Machine-learning estimates, not calculations

Crystal, Functional, Remark, Work of separation [J/m²]
orthorhombic YF3 (010) on monoclinic LuTaO4 (010), estimated r2SCAN+rVV10, -, 1
cubic ZrMo2 (100) on L12 ScRh3 (110), estimated r2SCAN+rVV10, -, 5.2
Pm-3m LaSn3(110) on Pm-3m ScAl3(100), estimated r2SCAN+rVV10, -, 1.5
tetragonal Hf2Si (001) on hexagonal Ru (0001), estimated r2SCAN+rVV10, -, 5.1
cubic ErSb (100) on tetragonal InGaP2 (100) [zincblende (110)], estimated r2SCAN+rVV10, this method failed a lab check: work of separation, 0.8
hexagonal Ti (10-11) on orthorhombic WP2 (010), estimated r2SCAN+rVV10, -, 4.8
cubic CoSi2 (110) on CrB-type NiB (111), estimated r2SCAN+rVV10, -, 3.4
orthorhombic CaTiO3 (100) on cubic La2Hf2O7 (110), estimated r2SCAN+rVV10, -, 1
trigonal Zr5Te6 (10-10) on tetragonal Pd4S (110), estimated r2SCAN+rVV10, -, 2.7
α-Ta (100) on orthorhombic BaBr2 (100), estimated r2SCAN+rVV10, this method failed a lab check: work of separation, 0.7
hexagonal Cd (0001) on corundum-type Mg4Nb2O9 (0001), estimated r2SCAN+rVV10, this method failed a lab check: work of separation, 0.6
body-centered cubic Na (100) on tetragonal BiOI (001), estimated r2SCAN+rVV10, this method failed a lab check: work of separation, 0.6
Pnma Ni2Si(101) on R-3m KLaS2(0001), estimated r2SCAN+rVV10, this method failed a lab check: work of separation, 0.5
R-3c Ni3C(01-12) on Im-3m Cs(110), estimated r2SCAN+rVV10, -, 1.2
cubic GaN (110) on orthorhombic Sr2PdO3 (001), estimated r2SCAN+rVV10, -, 0.9
D88 Ti5Si3 (10-11) on bct In (101), estimated r2SCAN+rVV10, -, 2.3
P-AuBr (001) on orthorhombic Sr2Nb2O7 (010), estimated r2SCAN+rVV10, -, 0.2
tetragonal TiAl (101) on cubic PbS (100), estimated r2SCAN+rVV10, this method failed a lab check: work of separation, 2
tetragonal Cr5B3 (101) on cubic LuPd (111), estimated r2SCAN+rVV10, -, 3.6
Pcca BiGaO3(001) on F-43m GaP(110), estimated r2SCAN+rVV10, -, 1.1
cubic SrHg (111) on tetragonal CuAlSe2 (103), estimated r2SCAN+rVV10, this method failed a lab check: work of separation, 1.6
hexagonal Mg (10-10) on cubic YNiBi (110), estimated r2SCAN+rVV10, this method failed a lab check: work of separation, 1.4
hexagonal Cd (10-11) on trigonal Sb2Te (0001), estimated r2SCAN+rVV10, -, 0.6
hexagonal MoC (10-10) on tetragonal KN3 (112), estimated r2SCAN+rVV10, this method failed a lab check: work of separation, 0.8
rutile-type CoF2 (100) on anti-K2NiF4-type Ca4P2O (001), estimated r2SCAN+rVV10, -, 1.5
monoclinic Pt3Si (10-1) on orthorhombic YSi (001), estimated r2SCAN+rVV10, -, 3.3
tetragonal ZnF2 (101) on trigonal MgO2H2 (0001), estimated r2SCAN+rVV10, -, 0.4
cubic SrPd2 (110) on monoclinic Pd7Se2 (001), estimated r2SCAN+rVV10, -, 2.6
orthorhombic Ca2Sn (001) on hexagonal AlN (11-20), estimated r2SCAN+rVV10, -, 1.3
tetragonal Ni3P (110) on cubic ScPt3 (100), estimated r2SCAN+rVV10, -, 3.3
cubic Pd3Sn (111) on rhombohedral InF3 (11-20), estimated r2SCAN+rVV10, this method failed a lab check: work of separation, 0.6
rhombohedral NaNO3 (0001) on cubic SrCl2 (111), estimated r2SCAN+rVV10, -, 0.4